# Properties predicted by machine learning for materials that may not exist

compound & symmetry & case & functional & remark & result \\
\hline
GdNiSn & #62 & (012) face & ML-DFT-r2SCAN & - & γ$_{surf}$ 1.22 J/m2 \\
RbNaCu$_{2}$P$_{2}$O$_{8}$ & #36 & (110) face, from the bulk band edges & ML-DFT-HSE06 & - & VBM depth below vacuum 6.82 eV \\
Th3ZrC4 & Pmm2 & - & ML-DFT-PBEsol & - & estimated band gap E$_{g}$ 0.00 eV \\
In$_{0.875}$Ga$_{0.125}$P/In$_{0.3125}$Ga$_{0.6875}$As$_{0.9375}$Sb$_{0.0625}$ interface grown on GaSb(001) & - & - & ML-HSE06 with spin–orbit coupling & this method failed a lab check & valence band offset (In$_{0.875}$Ga$_{0.125}$P relative to In$_{0.3125}$Ga$_{0.6875}$As$_{0.9375}$Sb$_{0.0625}$) -0.45 eV \\
CaCo2SnO4 & C2/m & - & ML-DFT-HSE06 & - & estimated band gap E$_{g}$ 1.52 eV \\
CrH$_{16}$C$_{8}$O$_{2}$Br$_{2}$ & #2 & - & ML-DFT-HSE06 & - & static relative permittivity 3.97 \\
Er$_{3}$Si$_{7}$Ge$_{3}$Ir$_{10}$ & #42 & - & ML-DFT-r2SCAN & - & electrical resistivity at 300 K 56 μΩ-cm \\
InAs/In$_{0.8125}$Ga$_{0.1875}$As$_{0.4375}$Sb$_{0.5625}$ interface grown on GaSb(001) & - & - & ML-HSE06 with spin–orbit coupling & this method failed a lab check & valence band offset (InAs relative to In$_{0.8125}$Ga$_{0.1875}$As$_{0.4375}$Sb$_{0.5625}$) -0.49 eV \\
Ga$_{2}$AsSb & #122 & (101) face & ML-r2SCAN+rVV10 & - & γ$_{surf}$ 0.91 J/m2 \\
β-Al0.75Ga1.25O3/β-AlScO3 on β-In0.5Ga1.5O3(−201) & - & - & an ML model of a dielectric-dependent hybrid with spin–orbit coupling & this method failed a lab check & conduction band offset (β-AlScO$_{3}$ relative to β-Al$_{0.75}$Ga$_{1.25}$O$_{3}$) 1.04 eV \\
amorphous Zr0.9Be0.1O1.9 on monolayer WS2 & - & - & ML-r2SCAN with hybrid band edges & a learned potential made the glass; this method failed a lab check & electron injection barrier 1.50 eV \\
Y$_{3}$Pd$_{7}$Au$_{2}$ & #139 & - & ML-DFT-r2SCAN & - & B$_{0}$ 135 GPa \\
Ac$_{2}$SnO$_{2}$S$_{3}$ & #62 & - & ML-DFT-r2SCAN & - & static relative permittivity 16.1 \\
Mg$_{24}$AsP$_{7}$N$_{8}$ & #1 & - & ML-DFT-r2SCAN & - & isotropic average of the lattice thermal conductivity tensor at room temperature without isotopic disorder (phonon Boltzmann equation, r2SCAN meta-GGA) 3.3 W/(m·K) \\
CaZn2Ga2 & P4/nmm & - & ML-DFT-r2SCAN & - & estimated band gap E$_{g}$ 0.00 eV \\
Ti$_{8}$InC$_{4}$ & #128 & - & ML-DFT-r2SCAN & without LO-TO splitting & maximum zone-center phonon frequency (no LO-TO splitting) 686 1/cm \\